Surrogate-model predictions

{"compound": "bulk 2H-MoS2", "system": "zirconium replacing a molybdenum atom beside carbon at a sulfur site", "method": "ML-predicted HSE06", "defect-pair binding energy for C_S(0) + Zr_Mo(-2) → C_S–Zr_Mo(-2) [eV]": 0.03}
{"compound": "InGaZnO4", "space_group": "P2/m", "system": "Y atom occupying a Zn site beside Li at a Zn site, an ordered alloy", "method": "estimated HSE06", "binding energy for all-neutral constituents [eV]": 2.9}